Neural-network predictions (not first-principles results)

1. elemental chromium (space group Im-3m), dilute solid solution of molybdenum: ML-DFT-r2SCAN enthalpy of solution from the pure element 0.59 eV
2. spinel cobalt orthogermanate(110) surface, from the bulk band edges: ML-DFT-r2SCAN E_vac − E_VBM 6.16 eV
3. AuIr3PtGe3 (space group Pm), (001) surface: ML-RPBE H adsorption energy (RPBE) -0.39 eV
4. ordered Sr0.5Ca1.5ZnSe3 (space group Cmcm): ML-DFT-HSE06 predicted band gap 2.82 eV
5. PbSnO3/BaTiO3 on Sr0.5Pb0.5Zr0.25Ti0.75O3(001): an ML model of a dielectric-dependent hybrid + spin-orbit coupling (remark: this method failed a lab check) barrier height for electrons going from PbSnO3 to BaTiO3 -0.21 eV
6. CdGe4N2H4Cl2 (space group Pm): ML-r²SCAN+rVV10 m_h 0.73 m_e
7. CaTiO3(100) (orthorhombic perovskite structure)/Ir(111) interface: ML-r²SCAN+rVV10 (remark: this method failed a lab check) ideal work of separation (W_sep) 1.12 J/m^2
8. spinel MnSc2Se4: ML-r²SCAN, quasi-harmonic to first order α_V/3 at room temperature (r2SCAN) 8.3 ×10⁻⁶ K⁻¹
9. B2 TiRe(110)/rhombohedral GaBO3(10-11) interface: ML-r²SCAN+rVV10 with HSE06 band edges (remark: this method failed a lab check) Schottky barrier height for electrons 1.85 eV
10. Fm-3m TaC(100) on P21/c La2SiO5(010), fit 2: ML-r²SCAN+rVV10 with HSE06 band edges (remark: this method failed a lab check) Schottky barrier height for electrons 2.01 eV
11. CaAg2WS4 (space group P-1), Eu on Ag's site: ML-DFT-HSE06 (remark: further charges may be stable) (1+/0) thermodynamic transition level above the valence band edge 0.98 eV
12. hexagonal ZrB2(10-11)/cubic PbSe(100): ML-r²SCAN+rVV10 (remark: this method failed a lab check) separation work 1.38 J/m^2
13. Rb3Co2HO4F (space group Fmm2): ML-DFT-HSE06 predicted band gap 3.63 eV
14. Ge4Pb3O4F8 (space group P21): ML-r²SCAN+rVV10 (remark: without LO-TO splitting) highest phonon wavenumber at q = 0 (without LO–TO splitting) 753 cm⁻¹
15. stack of two GeBi2Se4 monolayers: ML-r²SCAN+rVV10 (remark: this method failed a lab check) interfacial work of separation 0.302 J/m^2
16. Os(10-10)/monolayer GeS contact: ML-r²SCAN+rVV10 work per unit area to rigidly separate the interface 3.54 J/m^2
17. Tc3Ta2Ge3 (space group P63/mcm): ML-DFT-r2SCAN ħω_p 2.48 eV
18. Sc (space group Im-3m), dilute Si solute: ML-DFT-r2SCAN enthalpy of solution from the pure element -1.39 eV
19. a-Te–Zr–Y–O–N (31.3 at.% Te, 4.6 at.% Zr, 2.7 at.% Y, 32.5 at.% O and 28.9 at.% N): ML-r²SCAN+rVV10 (remark: a learned potential made the glass) modulus of elasticity 49.4 GPa
20. amorphous S62P38 oxide: ML-r²SCAN+rVV10 (remark: a learned potential made the glass) formation energy -1.89 eV atom⁻¹
21. fcc Au(111)/orthorhombic Ca2SnO4(101) interface: ML-r²SCAN+rVV10 with HSE06 band edges (remark: this method failed a lab check) Schottky barrier height for electrons 1.98 eV
22. FeCoPSeCl15 (space group P1): ML-r²SCAN+U+rVV10 bulk modulus 12.6 GPa
23. amorphous Ge37Te25Se38: ML-DFT-r2SCAN (remark: a learned potential made the glass) ε(0) 15.6
24. ZnSbAsCl3O4 (space group Cm), temp. 300 K: ML-DFT-r2SCAN lattice thermal conductivity κ_l in the absence of isotopic disorder 0.77 W/(m K)